Estimates, from a fitted model

# ML-estimated bulk modulus [GPa]; ML-estimated formation enthalpy [eV per atom]; ML-estimated Debye characteristic temperature [kelvin]; ML-estimated total thermal conductivity [W/(m K)]; ML-estimated Young's modulus [gigapascals]
HfTi2 103 -0.03 286 17.8 120
IrO3Sm 201 -2.3 364 5.2 190
B5Li4 75 -0.27 848 29.5 130
tetragonal AsCa4OSb (I4mm, No. 107) 56 -1.8 336 1.60 90
NiSeZr2 128 -1.0 317 5.4 150
cubic O4PtW (P213, No. 198) 137 -1.5 318 7.1 130
Nd5O30P9 77 -3.1 429 2.40 100
H4Si 3.52 0.03 221 6.9 7.5
Er2I7Si2 17.3 -1.1 129 0.73 24
F26S3Te2 9.8 -1.9 171 0.73 13
C6La3N5 76 -0.76 343 4.01 90
YSb12Ru4 (Im-3) 100 -0.34 271 2.25 130
Fe0.1Ge0.9B2 157 0.01 692 19.0 270
Ba2BrCl2H2Na 27.9 -1.8 214 1.17 37
Cr0.98O0.02B2 233 -0.42 943 40.6 420
Ge5MoO8 46.8 -1.7 333 4.26 66
V2S5 (vanadium(V) sulfide) 40.8 -0.8 326 3.46 62
AsNaTe 22.0 -0.52 174 0.92 27
Y2(WO4)3 45.3 -2.8 281 2.81 62
Fe3Ir2 211 -0.10 344 33.0 230
YCO3F 109 -3.0 488 3.80 120
AlBTe3 26.0 -0.27 189 2.21 37
GdFe4Si12 151 -0.37 628 7.5 260
H6In2O18P6Sr3 43.3 -2.2 347 1.57 58